Estimated by a model fitted to DFT

Formula; Functional; Remark; Work of interfacial separation [J m-2]
rhombohedral LiPb(11-20)/cubic NaH(100) stack; estimated r2SCAN+rVV10; this method failed a lab check: work of separation; 0.4